non-crystalline Ge4Te38Se58 / ML-r²SCAN+rVV10 (remark: a learned potential made the glass) / density (d) 4.93 g/cm^3
Rb4CoO4 (P-1) / ML-hybrid DFT (HSE06) / ε_inf 3.01
CaMg2O6Sc2 (Cmcm) / ML-DFT (r2SCAN) / effective mass of a hole (m*h) 1.58 m0
Ga2AsSb (110) with a NbRh overlayer / ML-DFT (r2SCAN) / γ_int 0.42 J m-2
Cl3N3Ti (P-1) / ML-r²SCAN+rVV10 / CBM effective mass 12.3 m0
Ga2Ni9Zn(111) surface (Fm-3m) / ML-DFT (r2SCAN) / E_vac − EF 4.73 eV
GeH6N8O6 (P-1) / ML-r²SCAN+rVV10 (remark: without LO-TO splitting) / highest optical phonon frequency at Γ 3492 1/cm
ErPt3 on AlGaN2(10-10) / ML-r²SCAN with HSE06 band edges (remark: this method failed a lab check; 4f levels left out) / electron Schottky barrier 2.13 eV
Ga3In2Mn2Ni8Si(11-20) surface (R-3m) / ML-DFT (r2SCAN) / E_vac − EF 4.63 eV
Mg4O9Ta2 (P-3c1), V_{Ta}^0, Ta-rich / ML-r²SCAN+rVV10 / energy of formation 15.75 eV
LuMo2Ti10Y (Pm-3m) / ML-DFT (PBEsol) / modulus of rigidity 26.3 GPa
non-crystalline Sb46Se21S33 / ML-r²SCAN with HSE06's shift (remark: a learned potential made the glass; this method failed a lab check) / predicted Tauc gap 1.27 eV
Ga2Ge3S12Sn4 (Pc) / ML-r²SCAN+rVV10 / modulus of rigidity 16.9 GPa
NaNbO3/KxAg1−xSbO3 (x = 0.5), (001) orientation, at the in-plane lattice constant of CaZr0.5Ge0.5O3 / an ML model of a dielectric-dependent hybrid with spin–orbit coupling (remark: this method failed a lab check) / VBO (NaNbO3 relative to K0.5Ag0.5SbO3) -0.64 eV
Pt7RhY2(010) surface (Cmmm) / ML-RPBE / Ead of H using RPBE -0.52 eV
LiNbS2 (R3m), temperature: 300 / ML-r²SCAN+rVV10 / isotopically pure average lattice thermal conductivity at room temperature (r2SCAN, BTE) 14.2 W m-1 K-1
AsNi8 (I4/mmm) / ML-r²SCAN+D4 / K0 214 GPa
GaP/GaP on Al0.8125Ga0.1875P(001) / ML-HSE06 with spin–orbit coupling (remark: this method failed a lab check) / CBO (second layer relative to the first layer) 0.00 eV
O7Te2W (Pmn21) / ML-DFT (r2SCAN) / electronic contribution to the dielectric constant from r2SCAN 4.35
Ge12H9Cl2Sb3O4 (P-1) / ML-r²SCAN+rVV10 / predicted energy band gap 1.31 eV
IrMg4(001) surface (I4/mmm) / ML-DFT (r2SCAN) / E_vac − EF 3.15 eV
RbNbO3/BiGaO3, (001) orientation, at the in-plane lattice constant of LSAT / an ML model of a dielectric-dependent hybrid with spin–orbit coupling (remark: this method failed a lab check) / CBO (BiGaO3 relative to RbNbO3) 1.21 eV
F6GaKNaTl(101) surface (P42/mmc) / ML-DFT (r2SCAN) / E_vac − E_VBM 6.58 eV
Cr2Fe2N11 (R-3c) / ML-DFT (r2SCAN) / ΔHf 0.14 eV per atom
Mg4N4Zr(100) surface (P2/c) / ML-DFT (r2SCAN) / E_vac − E_VBM 4.02 eV
Cu2S4SiZn (Pmn21), Ir_{Zn}, growth conditions most conducive to defect formation / ML-r²SCAN with HSE06 band edges (remark: further charges may be stable) / defect formation enthalpy with the Fermi energy at midgap 1.87 eV
Sr (10-11) (P63/mmc) contact to InN (10-10) (P63mc) / ML-r²SCAN+rVV10 with HSE06 band edges (remark: this method failed a lab check) / electron Schottky barrier -0.79 eV
MgAu (110) (Pm-3m) contact to ZrO2 (110) (Pca21), coincidence cell 3 / ML-r²SCAN+rVV10 with HSE06 band edges (remark: this method failed a lab check) / electron Schottky barrier 1.29 eV
Al4HfIr5 (P4/mmm) / ML-DFT (r2SCAN) / plasma frequency ωp 5.02 eV
Co3GdO6(111) surface (C2/m), from the bulk band edges / ML-hybrid DFT (HSE06) / E_vac − E_VBM 6.87 eV
CuPtSnTe3 (P21/m) / ML-r²SCAN+rVV10 / ΔHf -0.22 eV per atom
AlMgScY (F-43m) / ML-DFT (r2SCAN) / predicted energy band gap 0.00 eV